Output of a DFT surrogate (not simulated directly)

We ran ML-HSE06 on AuSiNS (space group No. 14) and found that its estimated energy band gap is 2.4 eV.
When MnCoGeBiO6 (space group No. 15) is calculated with ML-r2SCAN+U and HSE06, the static k value is 21.
We ran ML-RPBE on a (01-18)-oriented Y4GeO3 surface (space group No. 166) and found that its CO adsorption energy using the revised PBE functional of Hammer, Hansen and Nørskov is -1.3 eV.
We ran ML-r2SCAN with HSE06 band edges on a substitutional tantalum impurity at the sulfur site in Be4S3Se (space group No. 115) (in the growth limit that most favours this defect) (remark: further charges may be stable) and found that its formation energy (EF = Eg/2) is 4.1 eV.
We ran an ML model of the study of adsorption in HSE06 (starting from r2SCAN's structures) on a (010)-oriented PrTi2 surface (space group No. 65) and found that its adsorption energy E_ads of NH3 calculated with the HSE06 hybrid functional is -0.8 eV.
We ran ML-HSE06 on a substitutional silicon impurity at the phosphorus site in In7AlP8 (space group No. 216) (remark: further charges may be stable) and found that its acceptor ionization energy (0/-1) is 0.2 eV.
We ran ML-HSE06 with spin–orbit coupling on InAs0.875Sb0.125/Al0.5625Ga0.4375Sb on In0.375Al0.625As(001) (remark: this method failed a lab check) and found that its valence band offset (InAs0.875Sb0.125 relative to Al0.5625Ga0.4375Sb) is -0.3 eV.
We ran ML-r2SCAN with HSE06's shift on silicon-arsenic-tellurium glass (47 at.% Si, 19 at.% As and 34 at.% Te) (remark: a learned potential made the glass; this method failed a lab check) and found that its estimated optical band gap (Tauc) is 1.1 eV.
When NbGa3O5 (space group No. 12) (temperature: 300) is calculated with ML-r2SCAN, the direction-averaged phonon thermal conductivity of the isotopically pure crystal at 300 K from the Boltzmann transport equation with r2SCAN is 13 W/mK.
When an oxygen monovacancy in Be(NO3)2 (space group No. 122) (in the growth limit that most favours this defect) is calculated with ML-r2SCAN with HSE06 band edges (remark: further charges may be stable), the formation energy (EF = Eg/2) is 1.3 eV.
When BaTi0.5Ge0.5O3/NaSbO3 on GdScO3(001) is calculated with an ML model of a dielectric-dependent hybrid with spin–orbit coupling (remark: this method failed a lab check), the valence band offset (BaTi0.5Ge0.5O3 relative to NaSbO3) is 0.8 eV.
We ran ML-r2SCAN on LaPd6Sn (space group No. 123) and found that its bulk modulus B is 137 GPa.
When P on O's site in BiMgVO5 (space group P21/c) is calculated with ML-r2SCAN with HSE06 band edges (remark: further charges may be stable), the acceptor ionization energy (0/-1) is 3.0 eV.
When CuAg5Ga2 (space group No. 38) is calculated with ML-r2SCAN, the free-carrier plasma frequency is 7.2 eV.
When a neutral tellurium monovacancy in La4CoInTe (space group No. 63) (Te-rich chemical potentials) is calculated with ML-r2SCAN, the defect formation energy is 4.4 eV.
When BaYRh5Si2 (space group P4/mmm) is calculated with ML-r2SCAN, the estimated energy band gap is 0.0 eV.
When LiBC2O6 (space group No. 122) is calculated with ML-HSE06, the electronic part of the relative permittivity (εel) is 2.3.
We ran ML-r2SCAN on S3Pd2Au4 (space group No. 12) and found that its free-carrier plasma frequency is 2.8 eV.
When Sc2Hf3Ir3Cu2Sn2Sb3 (space group Imm2) is calculated with ML-r2SCAN, the bulk modulus B is 135 GPa.
When a (130)-oriented Cs5Rb3 surface (space group No. 87) is calculated with ML-r2SCAN, the surface energy γ is 0.1 J/m^2.
When Li2TlCrF8 (space group No. 65) is calculated with ML-HSE06, the estimated energy band gap is 3.6 eV.
When Br on Se's site in AgInP2Se6 (space group P-31c) is calculated with ML-r2SCAN+rVV10 with HSE06 band edges (remark: further charges may be stable), the trap level Et − Ev (+1/0) is 0.9 eV.
We ran ML-r2SCAN+rVV10 on Fd-3m HfW2(100) on F-43m BAs(100) (remark: this method failed a lab check) and found that its interfacial work of separation is 4.3 J/m^2.
When amorphous Zr59Ta34F7 oxide is calculated with ML-r2SCAN with HSE06's shift (remark: a learned potential made the glass; this method failed a lab check), the estimated optical band gap (Tauc) is 4.8 eV.
When a (10-1)-oriented CsNaMg3O4 surface (space group No. 2) is calculated with ML-r2SCAN, the IP is 3.1 eV.
We ran ML-r2SCAN+D3 on tin-germanium-selenium glass (47 at.% Sn, 8 at.% Ge and 45 at.% Se) (remark: a learned potential made the glass) and found that its estimated E_gap (excl. tail states) is 1.4 eV.
We ran ML-r2SCAN on cobalt-iron-germanium-boron glass (49 at.% Co, 19 at.% Fe, 20 at.% Ge and 12 at.% B) (remark: a learned potential made the glass) and found that its ΔEf is 0.0 eV/atom.
When La2O2Se (space group No. 164) is calculated with ML-HSE06, the electronic part of the relative permittivity (εel) is 4.9.
When Rb2LiDySnO4 (space group No. 4) is calculated with ML-G0W0 with spin-orbit coupling (remark: 4f levels left out), the estimated energy band gap is 4.3 eV.
We ran ML-r2SCAN on Sc12MnPdRh4 (space group No. 183) and found that its free-carrier plasma frequency is 1.3 eV.
When the GaSb/AlGaP (Al fraction 0.3125) heterojunction on GaSb(001) is calculated with ML-HSE06 with spin–orbit coupling (remark: this method failed a lab check), the valence band offset (GaSb relative to Al0.3125Ga0.6875P) is 0.6 eV.
We ran ML-HSE06 on Ho2Ti2O7 (space group Fd-3m) (remark: 4f levels left out) and found that its estimated energy band gap is 4.5 eV.